Learned estimates of DFT results for known or invented materials (not calculations).

We ran ML-r²SCAN on triclinic Na2Y6Ge2S3O7 in P-1 and found that its static dielectric constant is 19.

When tetragonal Hf2(CN2)F6 in P42/mcm is calculated with ML-r²SCANh, the static dielectric constant is 8.

We ran ML-r²SCAN+U on monoclinic MoO3 in P21/c and found that its static dielectric constant is 42.

We ran ML-r²SCAN+U and HSE06 on Hf3Th3Rh2F30 in Pc and found that its static dielectric constant is 8.

We ran ML-r²SCAN and r²SCAN+rVV10 on YAuS2 in Pnnm and found that its static dielectric constant is 14.

We ran ML-r²SCAN on tetragonal SrMo2O7 in P4/mbm and found that its static dielectric constant is 16.

We ran ML-r²SCAN+U and HSE06 on orthorhombic NiIn3O6 in Pcca and found that its static dielectric constant is 14.

We ran ML-r²SCANh on Sr3Ti3NbPb2O14 in P321 and found that its static dielectric constant is 35.

We ran ML-r²SCAN on LiBaSb in Pnma and found that its static dielectric constant is 19.

When rhombohedral Sr4NiO6 in R-3c is calculated with ML-r²SCAN+U, the static dielectric constant is 15.

When tetragonal CeSiO4 in I41/amd is calculated with ML-HSE, the static dielectric constant is 17.

We ran ML-HSE on monoclinic Rb2ZnGeS4 in C2/c and found that its static dielectric constant is 8.